CaGa2GeO6 [Cc]
functional: ML-r2SCAN
clamped-ion dielectric permittivity ε(∞): 3.37

Ba0.5Pb0.5Hf0.75Ti0.25O3/SrSnO3 heterojunction (substrate: LaAl0.5Y0.5O3(001))
functional: an ML model of a dielectric-dependent hybrid with spin–orbit coupling
remark: this method failed a lab check
valence band offset Ev(first layer) − Ev(second layer): 1.28 eV

ZrS2 (zirconium disulfide) [R-3m], aluminum substituting for zirconium
functional: ML-DD-RSH-CAM
remark: further charges may be stable
(0/−1) charge transition level above the VBM: 0.30 eV

MnCdCaF6 [P4_2nm]
functional: ML-HSE06
clamped-ion dielectric permittivity ε(∞): 2.15

V2Ga5 on CdZnTe2(001)
functional: ML-r2SCAN
interface energy: 1.02 J m⁻²

YCa3CsP2O10 [P2_1/c]
functional: ML-HSE06
clamped-ion dielectric permittivity ε(∞): 2.86

MgSi2 [P4_332]
functional: ML-PBEsol
room-temperature resistivity: 39.9 micro-ohm cm

(B4P5H20)(BF4) [P1]
functional: ML-r2SCAN
K0: 8.1 GPa